Surrogate-model predictions

cuprite Cu2O, nearest-neighbour pair of the Cu monovacancy and a single P atom replacing O | estimated HSE06 (remark: shallow levels aren't counted) | transition level above valence band (0/-1) 1.33 eV
Hf0.5Zr0.5O2 in hafnia's polar orthorhombic form, with Hf and Zr in alternate (001) planes, nearest-neighbor pair of a vacant hafnium site and rhenium replacing a zirconium atom | ML-estimated HSE06 (remark: shallow levels aren't counted) | ε(-3/-4) referenced to the valence band edge 4.29 eV
2H-WSe2, P on W's site next to Sn on W's site | ML-estimated HSE06 (remark: shallow levels aren't counted) | -1/-2 thermodynamic level (from VBM) 0.9 eV
α-Al2O3, Sc on Al's site next to interstitial Fe | estimated HSE06 (remark: shallow levels aren't counted) | +3/+2 thermodynamic level (from VBM) 1.49 eV
hexagonal La2O3 (P-3m1), complex of strontium on the lanthanum site and a Be_i interstitial | ML-HSE06 (remark: shallow levels aren't counted) | (+1/-1) level measured from the valence band maximum 4.12 eV
beta-Ga2O3, nearest-neighbour configuration of one F atom in an interstitial position and the Mg_Ga substitutional defect | surrogate HSE06 (remark: shallow levels aren't counted) | -1/-2 ionization level above the VBM 1.87 eV
4H-SiC (P63mc), extra H atom between lattice sites in the first coordination shell of substitutional Ba on the C site | ML-predicted HSE06 (remark: shallow levels aren't counted) | transition level above valence band (+1/0) 1.57 eV
wurtzite AlN (P63mc), V_Al-Co_i complex | ML-estimated HSE06 (remark: shallow levels aren't counted) | (+2/0) level measured from the valence band maximum 1.35 eV
bulk hexagonal BN, nearest-neighbour configuration of the Cl interstitial and O occupying one N site | ML-HSE06 (remark: shallow levels aren't counted) | +1/0 level, VBM-referenced 1.47 eV
wurtzite GaN, Mg occupying one Ga site paired with La occupying one Ga site at nearest-neighbour distance | ML-estimated HSE06 (remark: shallow levels aren't counted) | position of the 0/-1 level above the VBM 0.8 eV
monoclinic ZrO2 (P21/c), Cu_i-O_i pair | ML-estimated HSE06 (remark: shallow levels aren't counted) | transition level above valence band (+3/+2) 0.68 eV
monoclinic HfO2, single In atom replacing Hf in the first coordination shell of the O interstitial | ML-predicted HSE06 (remark: shallow levels aren't counted) | transition level above valence band (0/-1) 1.29 eV
orthorhombic Si2N2O, Te on the N sublattice next to the Be_Si substitutional defect | ML-estimated HSE06 (remark: shallow levels aren't counted) | 0/-1 charge-state transition energy above the VBM 1.92 eV
zinc-blende GaAs, cobalt interstitial paired with interstitial hydrogen | ML-HSE06 (remark: shallow levels aren't counted) | ε(+2/0) referenced to the valence band edge 0.4 eV
ZrSiO4 (I41/amd), Ga on Si's site next to N on O's site | estimated HSE06 (remark: shallow levels aren't counted) | +1/0 thermodynamic level (from VBM) 1.78 eV
2H-WS2 (P63/mmc), first-neighbour pair formed by the Ta_W substitutional defect and Zn at a site normally held by W | estimated HSE06 (remark: shallow levels aren't counted) | (-2/-3) level measured from the valence band maximum 1.31 eV
crystalline InGaZnO4, with Ga and Zn ordered in rows, complex of a Se_O substitution and an extra, interstitial Co atom | surrogate HSE06 (remark: shallow levels aren't counted) | thermodynamic charge transition level (+4/+3) from the valence band 0.08 eV
zincite (ZnO), Si on O's site next to interstitial Ni | ML-estimated HSE06 (remark: shallow levels aren't counted) | thermodynamic +4/+2 level above the valence band 0.14 eV
diamond cubic Si (Fd-3m), extra, interstitial Cu atom beside a Cr interstitial | ML-estimated HSE06 (remark: shallow levels aren't counted) | location of ε(+1/0) above the valence band edge 1.07 eV
α-quartz SiO2, N_O-V_Si pair | ML-estimated HSE06 (remark: shallow levels aren't counted) | ε(-1/-3) above the valence band maximum 5.39 eV
α-quartz GeO2, Mo in place of one Ge atom next to W substituting for Ge | ML-estimated HSE06 (remark: shallow levels aren't counted) | +1/0 level relative to the VBM 3.54 eV
rutile SnO2 (P42/mnm), 1NN complex of C substituting for O with the Ga_Sn substitutional defect | ML-HSE06 (remark: shallow levels aren't counted) | transition level above valence band (+5/+3) 1.56 eV
bixbyite Sc2O3, Ta on Sc's site next to interstitial Be | surrogate HSE06 (remark: shallow levels aren't counted) | ε(+1/0) referenced to the valence band edge 4.7 eV
cubic In2O3, Cu on the In sublattice with Hf on the In sublattice as its nearest neighbour | ML-predicted HSE06 (remark: shallow levels aren't counted) | transition level for 0/-1 relative to the VBM 1.44 eV